Q: What does ML-r2SCAN with HSE06 band edges give for Hf4CuSi4 on CdSe(000-1) (remark: this method failed a lab check)?
A: The n-type Schottky barrier height is 0.11 eV.

Task: estimate the ML-r2SCAN with HSE06 band edges result for the Au5Sn/gallium antimonide (110) metal-semiconductor junction (remark: this method failed a lab check).
Answer: n-type Schottky barrier height 0.47 eV

Task: estimate the ML-r2SCAN with HSE06 band edges result for the MoIr/aluminum nitride (0001) metal-semiconductor junction (remark: this method failed a lab check).
Answer: n-type Schottky barrier height 3.18 eV

Task: estimate the ML-r2SCAN with HSE06 band edges result for the dinickel boride/silicon(111) metal-semiconductor junction (remark: this method failed a lab check).
Answer: n-type Schottky barrier height 0.57 eV

Q: What does ML-r2SCAN with HSE06 band edges give for the rhodium/F-terminated diamond(110) metal-semiconductor junction (remark: this method failed a lab check)?
A: The n-type Schottky barrier height is 1.36 eV.

Task: estimate the ML-r2SCAN with HSE06 band edges result for TiAl on Ge(110) (remark: this method failed a lab check).
Answer: n-type Schottky barrier height 0.45 eV

Q: What does ML-r2SCAN with HSE06 band edges give for the dizirconium silicide/aluminum nitride (000-1) metal-semiconductor junction (remark: this method failed a lab check)?
A: The n-type Schottky barrier height is 1.96 eV.

Task: estimate the ML-r2SCAN with HSE06 band edges result for the Hf5Si3/boron arsenide (110) metal-semiconductor junction (remark: this method failed a lab check).
Answer: n-type Schottky barrier height 1.33 eV